Surrogate-model predictions for materials that may not exist (not calculations).

trigonal Se(10$\bar{1}$0) covered by hexagonal K$_3$As(0001); ML-r²SCAN+rVV10 with HSE06 band edges; valence band offset E$_v$(K$_3$As) − E$_v$(Se) 0.47 eV
C2/c NdNbO4(010) on P-3m1 Hf2N2S(0001), fit 2; ML-r²SCAN+rVV10 with HSE06 band edges (remark: 4f levels left out); valence band offset E$_v$(NdNbO$_4$) − E$_v$(Hf$_2$N$_2$S) -2.77 eV
β-Ba$_2$TiO$_4$(001) covered by rhombohedral RbSmS$_2$(10$\bar{1}$4); ML-r²SCAN+rVV10 with HSE06 band edges (remark: 4f levels left out); valence band offset E$_v$(RbSmS$_2$) − E$_v$(Ba$_2$TiO$_4$) 1.39 eV
tetragonal AlInP$_2$(112) [zincblende (110)] covered by cubic Gd$_3$Ga$_5$O$_{12}$(110); ML-r²SCAN+rVV10 with HSE06 band edges (remark: 4f levels left out); valence band offset E$_v$(Gd$_3$Ga$_5$O$_{12}$) − E$_v$(AlInP$_2$) -2.61 eV
cubic LaN(100) covered by rhombohedral LaAlO$_3$(01$\bar{1}$2); ML-r²SCAN+rVV10 with HSE06 band edges; valence band offset E$_v$(LaAlO$_3$) − E$_v$(LaN) -2.25 eV
monoclinic HfS$_3$(001) covered by orthorhombic HfGeTe$_4$(010); ML-r²SCAN+rVV10 with HSE06 band edges; valence band offset E$_v$(HfGeTe$_4$) − E$_v$(HfS$_3$) 1.73 eV
cubic SrTiO$_3$(110) covered by cubic CdSe(111)A; ML-r²SCAN+rVV10 with HSE06 band edges; valence band offset E$_v$(CdSe) − E$_v$(SrTiO$_3$) 1.75 eV
rutile PdO$_2$(100) covered by monoclinic ZnV$_2$O$_6$(10$\bar{1}$); ML-r²SCAN+rVV10 with HSE06 band edges; valence band offset E$_v$(ZnV$_2$O$_6$) − E$_v$(PdO$_2$) -0.56 eV
F-43m InSb(100) on Fd-3m Si(110); ML-r²SCAN+rVV10 with HSE06 band edges; valence band offset E$_v$(InSb) − E$_v$(Si) 0.31 eV
hexagonal CdS(10$\bar{1}$0) covered by orthorhombic SiS$_2$(010); ML-r²SCAN+rVV10 with HSE06 band edges; valence band offset E$_v$(SiS$_2$) − E$_v$(CdS) -0.58 eV
orthorhombic Ca$_2$Ga$_2$O$_5$(010) covered by orthorhombic antiperovskite Ca$_3$AsN(100); ML-r²SCAN+rVV10 with HSE06 band edges; valence band offset E$_v$(Ca$_3$AsN) − E$_v$(Ca$_2$Ga$_2$O$_5$) 3.12 eV
R-3 CaSnO3(10-14) on P42/mnm SnO2(100); ML-r²SCAN+rVV10 with HSE06 band edges; valence band offset E$_v$(CaSnO$_3$) − E$_v$(SnO$_2$) 0.07 eV
monoclinic VS$_4$(11$\bar{1}$) covered by α-Mg$_3$Sb$_2$(0001); ML-r²SCAN+rVV10 with HSE06 band edges; valence band offset E$_v$(Mg$_3$Sb$_2$) − E$_v$(VS$_4$) 1.43 eV
monoclinic ScNbO$_4$(010) covered by rhombohedral CaSnF$_6$(01$\bar{1}$2); ML-r²SCAN+rVV10 with HSE06 band edges; valence band offset E$_v$(CaSnF$_6$) − E$_v$(ScNbO$_4$) -2.74 eV
orthorhombic AlGaN$_2$(010) [wurtzite (10-10)] covered by cubic BP(100); ML-r²SCAN+rVV10 with HSE06 band edges; valence band offset E$_v$(BP) − E$_v$(AlGaN$_2$) 2.37 eV
cubic C(100) covered by cubic GaSb(110); ML-r²SCAN+rVV10 with HSE06 band edges; valence band offset E$_v$(GaSb) − E$_v$(C) 0.66 eV
P41212 SiO2(001) on Fm-3m PbF2(111); ML-r²SCAN+rVV10 with HSE06 band edges; valence band offset E$_v$(SiO$_2$) − E$_v$(PbF$_2$) -1.25 eV
FeTe(110) [Fm$\bar{3}$m] covered by cubic GaAs(110); ML-r²SCAN+rVV10 with HSE06 band edges; valence band offset E$_v$(GaAs) − E$_v$(FeTe) -0.13 eV
orthorhombic KAs(010) covered by hexagonal Si$_3$N$_4$(10$\bar{1}$0); ML-r²SCAN+rVV10 with HSE06 band edges; valence band offset E$_v$(Si$_3$N$_4$) − E$_v$(KAs) -2.12 eV
rhombohedral Cs$_2$O(0001) covered by cubic ZnAl$_2$O$_4$(100); ML-r²SCAN+rVV10 with HSE06 band edges; valence band offset E$_v$(ZnAl$_2$O$_4$) − E$_v$(Cs$_2$O) -4.31 eV
GaSe(0001) [P6$_3$/mmc] covered by hexagonal BeO(0001)A; ML-r²SCAN+rVV10 with HSE06 band edges; valence band offset E$_v$(BeO) − E$_v$(GaSe) -2.69 eV
monoclinic Nb$_2$O$_5$(001) covered by rhombohedral In$_6$WO$_{12}$(0001); ML-r²SCAN+rVV10 with HSE06 band edges; valence band offset E$_v$(In$_6$WO$_{12}$) − E$_v$(Nb$_2$O$_5$) -0.04 eV
orthorhombic InI(111) covered by rhombohedral KSmS$_2$(10$\bar{1}$4); ML-r²SCAN+rVV10 with HSE06 band edges (remark: 4f levels left out); valence band offset E$_v$(KSmS$_2$) − E$_v$(InI) -1.43 eV
orthorhombic Au$_2$O$_3$(100) covered by rhombohedral MoS$_2$(0001); ML-r²SCAN+rVV10 with HSE06 band edges; valence band offset E$_v$(MoS$_2$) − E$_v$(Au$_2$O$_3$) 0.92 eV
β-KBiS$_2$(10$\bar{1}$4) covered by orthorhombic La$_2$TiO$_5$(001); ML-r²SCAN+rVV10 with HSE06 band edges; valence band offset E$_v$(La$_2$TiO$_5$) − E$_v$(KBiS$_2$) -1.55 eV
C2/m BiS2(10-1) on P-3m1 BaMg2Bi2(0001); ML-r²SCAN+rVV10 with HSE06 band edges; valence band offset E$_v$(BiS$_2$) − E$_v$(BaMg$_2$Bi$_2$) -1.49 eV
cuprite Cu$_2$O(110) covered by hexagonal Nd$_2$O$_3$(0001); ML-r²SCAN+rVV10 with HSE06 band edges (remark: 4f levels left out); valence band offset E$_v$(Nd$_2$O$_3$) − E$_v$(Cu$_2$O) -1.93 eV
trigonal MgAl$_2$C$_2$(0001) covered by orthorhombic PbO(100); ML-r²SCAN+rVV10 with HSE06 band edges; valence band offset E$_v$(PbO) − E$_v$(MgAl$_2$C$_2$) -1.84 eV
orthorhombic InI(001) covered by orthorhombic MgSiN$_2$(100); ML-r²SCAN+rVV10 with HSE06 band edges; valence band offset E$_v$(MgSiN$_2$) − E$_v$(InI) -1.67 eV
R-3 ScCl3(0001) on I41/a BaMoO4(112); ML-r²SCAN+rVV10 with HSE06 band edges; valence band offset E$_v$(ScCl$_3$) − E$_v$(BaMoO$_4$) -0.71 eV
cubic GaAs(100) covered by orthorhombic LaAsTe(101); ML-r²SCAN+rVV10 with HSE06 band edges; valence band offset E$_v$(LaAsTe) − E$_v$(GaAs) -0.11 eV
C2/c LiTa3O8(110) on R-3m CsLuS2(10-14), fit 2; ML-r²SCAN+rVV10 with HSE06 band edges; valence band offset E$_v$(LiTa$_3$O$_8$) − E$_v$(CsLuS$_2$) -3.36 eV